Estimated by a model fitted to DFT

compound & functional & remark & work of separation [J/m²] \\
\hline
orthorhombic hafnium monosilicide (210) on cubic gold(111) & ML-predicted r2SCAN+rVV10 & - & 2.51 \\
cubic thorium(111) on hexagonal titanium(0001) & ML-predicted r2SCAN+rVV10 & - & 3.08 \\
hexagonal AuSn(10-10) on rhombohedral bismuth selenide (0001) & ML-predicted r2SCAN+rVV10 & this method failed a lab check: work of separation & 0.41 \\
cubic lead(100) on orthorhombic LaRh(010) & ML-predicted r2SCAN+rVV10 & - & 1.62 \\
tetragonal indium(110) on tetragonal platinum manganese (001) & ML-predicted r2SCAN+rVV10 & - & 2.66 \\
I4/mmm In(101) on Cmcm YGe(111) & ML-predicted r2SCAN+rVV10 & - & 1.3 \\
hexagonal MgMoN2(0001) on monoclinic zinc metavanadate (10-1) & ML-predicted r2SCAN+rVV10 & - & 2.36 \\
hexagonal magnesium(0001) on orthorhombic iridium monosilicide (101) & ML-predicted r2SCAN+rVV10 & - & 2.45 \\
rhombohedral potassium bismuth sulfide (10-14) on orthorhombic Sr2PdO3(001) & ML-predicted r2SCAN+rVV10 & - & 0.72 \\
I4/mcm Hf2Si(101) on Fmmm Rb2P3(111) & ML-predicted r2SCAN+rVV10 & this method failed a lab check: work of separation & 1.31 \\
cerium(001)–diniobium carbide (0001) interface & ML-predicted r2SCAN+rVV10 & this method has passed no lab check, and failed one on pairs that react & 3.29 \\
Cmcm CsCuO(110) on I4/m CsAgO(101) & ML-predicted r2SCAN+rVV10 & - & 0.51 \\